According to ML-r2SCAN, Cr$_{3}$Ir$_{2}$ (No. 167) has a formation energy of -0.10 eV per atom. According to ML-r²SCAN+rVV10, Ba2Cu2Se3 (P63/m) has a bulk modulus of 46.4 GPa. According to ML-r2SCAN, BaCu$_{3}$MnN$_{3}$(10-13) surface (No. 187) has a work function Φ of 3.07 eV. According to ML-r2SCAN, MgHfF$_{6}$ (No. 148) (remark: without LO-TO splitting) has a maximum zone-center phonon frequency (no LO-TO splitting) of 638 1/cm.